formula, symmetry, method, result
ordered Rb₀.₈₇₅Na₀.₁₂₅AlCdF₆, No. 156, ML-r²SCAN, predicted lowest direct bandgap 5.40 eV
ZnPt₆Ba₂Ge, No. 12, ML-r²SCAN, hyperbolic bandwidth 0.000 eV